These calculated values have been blurred a little, so none is exact

crystal & space group & system & functional & remark & result \\
\hline
anatase TiO2 & - & S interstitial, q = +2 & approximate HSE06 & - & migration enthalpy (in all three dimensions) 0.75 eV \\
HfO2 & Pca21 & arsenic migration by the interstitial mechanism, polar orthorhombic, charge -1 & approximate r2SCAN & - & energy barrier for diffusion (excluding formation) (along [1 0 0]) 0.37 eV \\
Al2O3 & C2/m & Hf interstitial with charge +4, θ-phase & approximate r2SCAN & The lowest form distorts the whole of the smaller supercell, so paths through it had only the larger one's lighter search; In r2SCAN a form with the displaced host atom further from the guest, or the host further rearranged, lies up to 0.3 eV below the lowest compact form & migration barrier (along [0 1 0]) 1.9 eV \\
Y2O3 & Ia-3 & Ca migration by the vacancy mechanism, bixbyite, on Y's site, paired with a vacancy of Y, charge -4 & approximate r2SCAN & The guest and the vacancy have formal charges of one sign, so they may repel, and be kept together only by the definition & rate-limiting migration barrier (in all three dimensions) 2.74 eV \\
Sc2O3 & Ia-3 & diffusing Pd interstitials carrying total charge +2, bixbyite, unpaired electrons: 2 & approximate r2SCAN & If the spin changes on the way, to 0 unpaired electrons, the barrier in r2SCAN could be as low as 1.37 eV; If the spin changes on the way, to 0 unpaired electrons, the barrier in HSE06 could be as low as 1.28 eV & hopping barrier for long-range diffusion (in all three dimensions) 1.75 eV \\
bulk hexagonal BN & - & mobile interstitial O, q = 0 & approximate r2SCAN & - & migration energy (within the (0 0 1) plane) 0.69 eV \\
rutile SnO2 & - & Au_int, q = +1 & approximate r2SCAN & - & migration barrier (along [0 0 1]) 0.44 eV \\
In2O3 & Ia-3 & Sn migration by the vacancy mechanism, bixbyite, on In's site, paired with a vacancy of In, charge -2 & approximate r2SCAN & - & migration energy (in all three dimensions) 3.05 eV \\
fcc Au & - & Ga_Au + V_Au complex & approximate r2SCAN & - & migration barrier (in all three dimensions) 0.65 eV \\
ZnSe & F-43m & migration of interstitial Li, zinc-blende, charge +1 & approximate HSE06 & - & migration energy (in all three dimensions) 0.63 eV \\
TaN & P-6m2 & Ru_Ta–V_Ta complex, WC-type & approximate r2SCAN & 2 of the search's elastic bands or relaxations gave no result, which could hide a lower path & migration barrier (within the (0 0 1) plane) 3.76 eV \\
zinc-blende InP & - & B in interstitial configuration in charge state +3 & approximate r2SCAN & The lowest form's or the saddle's largest moves, in the smaller cell and then in HSE06, add up to over 0.8 Å, so HSE06's value is less sure & migration barrier (in all three dimensions) 1.21 eV \\
ZnTe & - & Cr(i) carrying total charge 0, zinc-blende, unpaired electrons: 4 & approximate r2SCAN & The search reached its limit of time before it had tried every likely hop, so a lower path is likelier than usual; In r2SCAN, at the highest saddle, a mostly filled level lies 0.15 eV above the host's conduction edge, so with that method's gap the defect may not hold this charge there; The lowest form's or the saddle's largest moves, in the smaller cell and then in HSE06, add up to over 0.8 Å, so HSE06's value is less sure & migration barrier (in all three dimensions) 1.07 eV \\
AlAs & F-43m & Zn on interstitial sites in the 0 charge state, zinc-blende & approximate r2SCAN & - & migration barrier (in all three dimensions) 0.92 eV \\
4H-SiC & - & N(C) diffusing via V(C) carrying total charge +2, unpaired electrons: 1 & approximate r2SCAN & - & migration barrier (within the (0 0 1) plane) 4.01 eV \\
monoclinic ZrO2 & - & Li atom at an interstitial site [+1] & approximate r2SCAN & - & migration energy (within the (1 0 0) plane) 1.12 eV \\
zinc-blende BAs & - & K in interstitial configuration carrying total charge +1 & approximate HSE06 & - & migration barrier (in all three dimensions) 0.99 eV \\
SrTiO3 & I4/mcm & Pt atom at an interstitial site in the +2 charge state, tetragonal & approximate r2SCAN & - & migration barrier (in all three dimensions) 3.54 eV \\
fluorite CaF2 & - & S in interstitial configuration carrying total charge +2 & approximate HSE06 & - & migration barrier (in all three dimensions) 1.46 eV \\
SnO & P4/nmm & In interstitial [+1], tetragonal & approximate r2SCAN & - & hopping barrier for long-range diffusion (within the (0 0 1) plane) 0.72 eV \\
HfZrO4 & Pc & Ge migration by the interstitial mechanism, ordered ferroelectric, charge 0 & approximate r2SCAN & - & diffusion barrier (along [0 0 1]) 1.16 eV \\
AlN & - & Si_Al + V_Al complex [-2], wurtzite & approximate r2SCAN & - & energy barrier for diffusion (excluding formation) (within the (0 0 1) plane) 3.66 eV \\
GaAs & F-43m & Al migration by the interstitial mechanism, zinc-blende, charge +1 & approximate r2SCAN & - & migration barrier (in all three dimensions) 1.38 eV \\
Si2N2O & Cmc21 & Cr atom at an interstitial site in the +1 charge state, orthorhombic, unpaired electrons: 5 & approximate HSE06 & - & migration barrier (along [0 0 1]) 0.57 eV \\